* Ba9Sc9Al2Au3O30 [R-3c]: ML-HSE06 refractive index anisotropy (Δn) 0.086
* BiCoTeS6 [P-31c]: ML-r²SCAN+U c_V(298 K) 0.349 kJ/(kg K)
* Ce1 Cs2 O4 Tl1 [P-3m1, trigonal]: ML-r2SCAN E(VB) − E(VB−1) in the spin channel of the valence-band maximum 0.459 eV
* Tl2MgS2 [Ibam]: ML-r²SCAN + spin-orbit coupling r²SCAN bandgap including SOC 1.64 eV
* Bi3 Hf1 Zr12 [P4/mmm, tetragonal]: ML-r2SCAN cohesive energy of the solid 5.31 eV atom⁻¹
* Lu1 Nb1 O4 [I4_1/amd, tetragonal], T = 300 K: ML-r2SCAN frequency at which the normalised accumulated lattice thermal conductivity reaches 50% 60.3 cm⁻¹
* Mn3N5F [P2/m]: ML-r²SCAN+U saturation magnetisation μ_0M_s 0.161 T
* ZnPdLaO4 [C2/c]: ML-r2SCAN upper limit of the phonon spectrum 646 cm⁻¹